# Machine-learning estimates for possibly hypothetical materials

Calculations on NiPd3Sc4 (space group P4/mmm) with ML-DFT-r2SCAN yield an intraband plasma frequency of 6.12 eV.
Calculations on ordered TaW1.5Mo1.5 (space group Immm) with ML-DFT-r2SCAN yield an intraband plasma frequency of 6.45 eV.
Calculations on Ag6AlAu2CuGa8 (space group P6_3/mmc) with ML-DFT-r2SCAN yield an intraband plasma frequency of 5.76 eV.
With ML-r²SCAN+rVV10, we obtain for Pd2Sr3Te4 (space group C2/m) an intraband plasma frequency of 2.03 eV.
With ML-DFT-r2SCAN, we obtain for CaCu6Ag6Sn3As (space group P-4m2) an intraband plasma frequency of 4.74 eV.
With ML-r²SCAN+rVV10, we obtain for GeSe2Te3Zr6 (space group C2/m) an intraband plasma frequency of 2.84 eV.
With ML-DFT-r2SCAN, we obtain for Al3Co3Pt6W2Y9 (space group I-42m) an intraband plasma frequency of 1.71 eV.
With ML-DFT-r2SCAN, we obtain for As4Cu2Eu3Ta2 (space group P-3m1) an intraband plasma frequency of 1.69 eV.
Calculations on Al9CaCu2 (space group I4_1/amd) with ML-DFT-r2SCAN yield an intraband plasma frequency of 4.61 eV.
Calculations on Ba5MgSr4 (space group P4/mmm) with ML-DFT-r2SCAN yield an intraband plasma frequency of 1.84 eV.
With ML-DFT-r2SCAN, we obtain for AuGeMgY (space group P1) an intraband plasma frequency of 1.88 eV.
Calculations on AsNb4Pd2 (space group C2) with ML-DFT-r2SCAN yield an intraband plasma frequency of 2.44 eV.
Calculations on Au3Ba9CaIn2La3 (space group P-4m2) with ML-DFT-r2SCAN yield an intraband plasma frequency of 1.64 eV.
Calculations on CrMoW (space group I4mm) with ML-DFT-r2SCAN yield an intraband plasma frequency of 5.75 eV.
Calculations on Co2GaSb (space group C2/m) with ML-DFT-r2SCAN yield an intraband plasma frequency of 3.13 eV.
With ML-r²SCAN+rVV10, we obtain for Ga4NP3 (space group Amm2) an intraband plasma frequency of 1.39 eV.
With ML-DFT-r2SCAN, we obtain for CeMo6S8 (space group R-3) an intraband plasma frequency of 1.13 eV.
Calculations on AsPd12Pt6 (space group R-3) with ML-DFT-r2SCAN yield an intraband plasma frequency of 3.37 eV.
Calculations on Al3Au2Hf2Mg4Zn2Zr2 (space group Pmm2) with ML-DFT-r2SCAN yield an intraband plasma frequency of 3.21 eV.
Calculations on CoMg4Pt3S6Se18 (space group P2/m) with ML-DFT-r2SCAN yield an intraband plasma frequency of 0.95 eV.
Calculations on C5Ni2PtSr4 (space group C2/m) with ML-DFT-r2SCAN yield an intraband plasma frequency of 1.56 eV.
With ML-DFT-r2SCAN, we obtain for HfNi2Pt3ScTm (space group Amm2) an intraband plasma frequency of 4.02 eV.
With ML-DFT-r2SCAN, we obtain for AlHf2Nb3Ta3 (space group P-3) an intraband plasma frequency of 3.50 eV.
Calculations on ordered Hf0.5Zr1.5Pt (space group P4mm) with ML-DFT-r2SCAN yield an intraband plasma frequency of 4.30 eV.